compound, space group, theory, refractive index perpendicular to the c axis at 589 nm
S2Ba2AsBi, P-6m2, ML-r2SCAN+rVV10 shifted to the HSE06 gap, 3.42